Approximate values from a learned model for materials that may not exist (not calculations)

crystal; method; remark; density ρ [g/cm³]
a-GeSiAsTe (atomic ratio Ge:Si:As:Te = 35:11:27:27); ML-r2SCAN+rVV10; a learned potential made the glass; 5.00
amorphous Hf50Zr23Si15Ta12 oxide; ML-r2SCAN+rVV10; a learned potential made the glass; 7.29